# A fitted model's guesses for materials that may not exist (not first-principles results)

According to ML-r²SCAN, Ba₃Al₂Ni₈ intermetallic (R-3m) has an ε2^inter(0.75 eV) of 41.4.
At the ML-r²SCAN level, MgB₇Al₄ (P-3m1) shows an elastic tensor component C13 of 27 GPa.